Predictions of a model fitted to DFT for materials that may not exist (not simulated directly).

ML-r2SCAN gives Nb₂Ni₉Pd (No. 123) a lowest plasmon of 12.2 eV.

ML-r2SCAN gives Ta₆PdAu (No. 200) a lowest plasmon of 19.3 eV.

ML-r2SCAN gives Y5In6Al (Immm) a lowest plasmon of 12.6 eV.

ML-r2SCAN gives VWMn (No. 156) a lowest plasmon of 14.3 eV.

ML-r2SCAN gives RhIrSc₁₁ (No. 12) a lowest plasmon of 12.9 eV.

ML-r2SCAN gives La₃PtAg₂ (No. 65) a lowest plasmon of 11.0 eV.

ML-r2SCAN predicts that Hf4InGe3 (Pmm2) has a lowest plasmon of 17.3 eV.

ML-r2SCAN predicts that Co₆Te₁₀Pd₉ (No. 15) has a lowest plasmon of 17.4 eV.